Machine-learning estimates, not calculations

film of Cu₆Sn₅(110) [C2/c] on Co(0001) [P6₃/mmc] by ML-estimated r2SCAN+rVV10 → work of separation 2.64 J/m²
film of CaAg(010) [Cmcm] on ScGe(010) [Cmcm] by ML-estimated r2SCAN+rVV10 → work of separation 1.28 J/m²
P63/mmc Ru(10-10) on P-31m CaSb2O6(10-12) by ML-estimated r2SCAN+rVV10 (remark: this method failed a lab check: work of separation) → work of separation 1.85 J/m²
film of YSi₂(101̄1) [P6/mmm] on NaI(110) [Fm3̄m] by ML-estimated r2SCAN+rVV10 (remark: this method failed a lab check: work of separation) → work of separation 0.36 J/m²
film of SrHg(100) [Pm3̄m] on Lu(101̄0) [P6₃/mmc] by ML-estimated r2SCAN+rVV10 → work of separation 2.05 J/m²
film of VB(111) [Cmcm] on AlInN₂(010) [Pmc2₁] [wurtzite (10-10)] by ML-estimated r2SCAN+rVV10 (remark: this method failed a lab check: work of separation) → work of separation 2.61 J/m²
P63/mmc Mg(0001) on F-43m InP(111)B by ML-estimated r2SCAN+rVV10 (remark: this method failed a lab check: work of separation) → work of separation 1.34 J/m²
film of RbDyS₂(112̄0) [R3̄m] on Th₃N₄(0001) [R3̄m] by ML-estimated r2SCAN+rVV10 → work of separation 0.9 J/m²
film of AuSn(0001) [P6₃/mmc] on Bi₂Se₃(0001) [R3̄m] by ML-estimated r2SCAN+rVV10 (remark: this method failed a lab check: work of separation) → work of separation 0.62 J/m²
Cmcm CaAg(010) on P4/nmm LaCuOSe(101) by ML-estimated r2SCAN+rVV10 (remark: this method failed a lab check: work of separation) → work of separation 1.36 J/m²
film of Mn₂Au(110) [I4/mmm] on TiO(001) [C2/m] by ML-estimated r2SCAN+rVV10 → work of separation 2.17 J/m²
film of NaMgF₃(001) [Pnma] on NdAlO₃(101̄4) [R3̄c] by ML-estimated r2SCAN+rVV10 → work of separation 2.16 J/m²
film of HfB₂(112̄0) [P6/mmm] on BaSiO₃(001) [P2₁2₁2₁] by ML-estimated r2SCAN+rVV10 (remark: this method failed a lab check: work of separation) → work of separation 1.79 J/m²
Pnma FeB(210) on P-43m Cu3TaSe4(100) by ML-estimated r2SCAN+rVV10 (remark: this method failed a lab check: work of separation) → work of separation 1.02 J/m²
Pnma LaYO3(100) on C2/m BiSe2(100) by ML-estimated r2SCAN+rVV10 → work of separation 1.03 J/m²
film of TaB(010) [Cmcm] on Nb₂C(100) [Pnma] by ML-estimated r2SCAN+rVV10 → work of separation 5.48 J/m²